Estimates, from a fitted model

For each compound: ML-estimated band gap [eV]; ML-estimated Young's modulus [GPa]; ML-estimated Debye temperature Θ_D [K]
InY3B4O12 5.5, 180, 570
KBeBi 0.54, 47, 220
BaAl2As2 (space group P63/mmc) 1.0, 80, 300
K2ZrH6O6 (space group R-3) 5.8, 49, 390
NaTiAsSe5 (space group Pna21) 1.1, 33, 200
HoZnNO 2.9, 190, 410
GaBrS (space group P4/nmm) 3.6, 30, 190
Ge0.77Sn0.23O2 4.2, 310, 660
Yb2MnNiO6 1.6, 200, 430
Ge0.06Pd0.94O 0.77, 120, 340
Y1.9Sc0.1Na0.3O2.92 5.9, 160, 490
NdSbV2O8 2.0, 120, 410
Ca3Mg6Mo2P6O30 3.5, 120, 530
SmNiSb (space group F-43m) 0.15, 130, 310
Ni0.89Fe0.11O 3.7, 220, 580
Ag2SiSe3 (space group Imm2) 1.8, 38, 180